Within ML-r2SCAN+rVV10 with HSE06 band edges, RbLuO2(10-14) deposited on SrTiO3(100) is found to have a valence offset (film less substrate) of -0.2 eV.
Within an ML model of a dielectric-dependent hybrid + SOC, the LaAlxSc1−xO3 (x = 0.25)/SrHfxTi1−xO3 (x = 0.25) interface on CaTiO3(001) (remark: this method failed a lab check) is found to have an electron barrier from the first layer into the second of -2.7 eV.
bilayer Co(OH)2 was studied in ML-r2SCAN+rVV10 (remark: this method failed a lab check), where its work of separation equals 0.62 J/m².
Within ML-r2SCANh, FeAlMn3Sc2SrS8 (P1) is found to have a static permittivity of 16.
F-43m InP(110) on Pnma YScO3(001) was studied in ML-r2SCAN+rVV10 with HSE06 band edges, where its valence offset (film less substrate) equals 2.0 eV.
Fe3TaAl2C2 (iron tantalum aluminum carbide) (P3m1) was studied in ML-LDA, where its estimated band gap equals 0.0 eV.
Within ML-r2SCAN, amorphous 27.4La2O3-47.1SiO2-25.5MgO (mol%) (remark: a learned potential made the glass) is found to have a formation energy of -3.3 eV/atom.
The (001) surface of La5AsTe4 (I4/mmm) was studied in ML-RPBE, where its adsorption energy of CO by RPBE equals -0.5 eV.